Provenance: each value below was estimated by a machine-learned model emulating the named method, and none was calculated or measured. Some random noise has been added.

System: an overlayer of Ti(0001) on Al-ended Ti2AlC(0001) with a sheet density of 1.1e15 nitrogen atoms per cm² at the buried interface (remark: this method has passed no lab check, and failed one on pairs that react); functional: ML-r2SCAN+rVV10; relaxed separation work (lower of the values for leaving the impurity on the film or on the substrate): about 1.7 J/m2.
As for N replacing Si next to Ru in an interstitial position in zinc-blende SiGe (an ordered alloy), the E_bind (positive means attraction) for neutral defects with ML-HSE06 comes out at 0.8 eV.
The ML-HSE06 data give the E_bind (neutral defects, positive if bound) for the In(Ge)–Sc(Si) complex in zinc-blende SiGe (alloy with ordered site occupancy) as 0.3 eV.
Method: ML-r2SCAN+rVV10; property: relaxed work of separation (impurity left on the energetically preferred surface); structure: Tl(0001) on TaSi2(10-11) with 6.8e14 silicon atoms per square centimetre trapped beneath the film (remark: this method has passed no lab check, and failed one on pairs that react); value: about 1.1 J/m2.
Checked the ML-r2SCAN+rVV10 relaxed work of separation (impurity left on the energetically preferred surface) for VC(110) coated with Cr(110), with 0.58 ML of oxygen at the boundary (remark: this method has passed no lab check, and failed one on pairs that react) and got 1.3 J/m2.
Evaluating the attachment energy (one extra neutral interstitial joining a neutral cluster, positive if bound) for the Ta_i defect held at the vacancy-centred P4V cluster in Si with ML-HSE06 gives about 1.86 eV.
Result for germanium-site yttrium paired with germanium-site strontium in zincblende SiGe (F-43m, ordered mixed crystal), ML-HSE06 level, binding energy E_b (energy cost of separating the pair) for neutral defects: 1.3 eV.
Within the ML-r2SCAN approximation, the interfacial work of separation (both surfaces relaxed, impurity retained by the one that binds it more strongly) for an overlayer of Nb(110) on Pb-ended PbTiO3(100) with zirconium at 10.7 atoms per nm² at the buried interface (remark: not checked against measurements) takes the value 2.6 J/m2.
The ML-r2SCAN+rVV10 value of the relaxed separation work (lower of the values for leaving the impurity on the film or on the substrate) for the Ag(001)/MoB2(10-14) stack with 3/4 ML of aluminum between the layers (remark: this method has passed no lab check, and failed one on pairs that react) is 2.6 J/m2.
If ML-r2SCAN is used for RuAl(110) deposited over chromium at a dose of 1.0e15 cm^-2 on W2C(111) (remark: not checked against measurements), the resulting film-substrate work of separation (including relaxation, with the impurity remaining on the surface where it is more stable) is about 4.36 J/m2.
Using ML-HSE06, we find that the binding energy (positive if they attract) (between neutral defects) for the Cr-Ni pair (Cr$_\text{Ti}$–Ni$_\text{Ti}$) in rutile O$_{2}$Ti is about 1.1 eV.
